ML-r2SCAN meta-GGA gives Nd2AuAs3 (Pnma) a bulk modulus B of 77 GPa.
ML-r2SCAN meta-GGA gives amorphous Co41Y33Si26 oxide (remark: a learned potential made the glass) a formation energy of -2.9 eV atom⁻¹.
ML-r2SCAN meta-GGA gives Ca2Zr7S16 (R-3) (300 K) an isotopically pure lattice thermal conductivity of 2.5 W/mK.
ML-r2SCAN meta-GGA gives a Na2CuO2(130) slab (Immm) a specific surface energy of 0.6 J m-2.
ML-r2SCAN meta-GGA gives a Lu2Co2Si2H(001) slab (C2/m) a specific surface energy of 1.4 J m-2.
ML-r²SCAN, from the Fermi surface predicts that Gd7Mn12Si8 (R3m) has an average plasma frequency of 1.3 eV.
ML-r²SCAN+rVV10 gives Zn2Au2PN5 (Cmc21) an E_f of -0.1 eV atom⁻¹.
an ML model of a dielectric-dependent hybrid with spin–orbit coupling gives the KNbO3/YIn0.5Sc0.5O3 heterojunction, pseudomorphic on SrZr0.75Sn0.25O3(001) (remark: this method failed a lab check) a CBO (YSc0.5In0.5O3 relative to KNbO3) of 3.1 eV.
an ML model of the study of adsorption in HSE06 (starting from r²SCAN's structures) predicts that a TaNbSnN(0001) slab (P-3m1) has an energy of hydrogen adsorption with the Heyd–Scuseria–Ernzerhof (HSE06) functional of 0.0 eV.
ML-G0W0 with spin-orbit coupling gives Ba4La2Zr3O16 (Ibam) an estimated bandgap of 3.8 eV.
ML-r²SCAN+rVV10 with HSE06 band edges gives P4/mmm K2PtCl4(001) on P42/mnm MgSb2O6(001) a VBO (K2PtCl4 relative to MgSb2O6) of 0.5 eV.
ML-r²SCAN+rVV10 with HSE06 band edges predicts that K vacancy in K2LiGaAs2 (Cmce) (remark: further charges may be stable) has a charge-state transition level (0/−) referenced to the VBM of 0.1 eV.
ML-r2SCAN meta-GGA gives non-crystalline As34Se44W22 (remark: a learned potential made the glass) a DC dielectric constant of 13.
ML-r²SCAN+rVV10 with HSE06 band edges predicts that CuAlS2(110) with a WSi2(101) overlayer (remark: this method failed a lab check) has a ΦBn of 1.4 eV.
ML-r²SCAN+rVV10 with HSE06 band edges predicts that monolayer WSi2N4 on Cu(111) (remark: this method failed a lab check) has a ΦBn of 1.2 eV.
ML-r2SCAN meta-GGA gives an isolated Ga solute atom in beta-W an E_sol relative to the pure solute element of 0.5 eV.
ML-r2SCAN meta-GGA gives amorphous W58Al31Ti11 (remark: a learned potential made the glass) a density of 12.5 g/cm³.
ML-r²SCAN with HSE06's shift predicts that non-crystalline Hf0.84Zr0.16OxNy (N/(N+O) = 0.33) (remark: a learned potential made the glass; this method failed a lab check) has an estimated optical gap E_opt from Tauc extrapolation of 3.5 eV.
ML-r2SCAN meta-GGA gives Zr4TaC5 (I4/mmm) a bulk modulus B of 253 GPa.
ML-r2SCAN meta-GGA predicts that a CuSr2C3F(301) slab (P4/mbm) has a specific surface energy of 0.8 J m-2.
ML-r²SCAN+rVV10 gives YMgHgBiSe5 (P21) a bulk modulus B of 47 GPa.
an ML model of the study of a defect (r²SCAN+rVV10, against HSE06's band edges) gives an interstitial Cu atom in CdSnAsP (I212121) (remark: further charges may be stable) an E_f(defect) at EF = (EV + EC)/2 for the most favorable chemical potentials of 0.9 eV.
ML-r²SCAN+rVV10 gives BL ZrSSe (remark: this method failed a lab check) an ideal work of separation of 0.28 J m-2.
ML-r2SCAN meta-GGA predicts that Ta7MnNb4CrMo2 (R3m) has an estimated bandgap of 0.0 eV.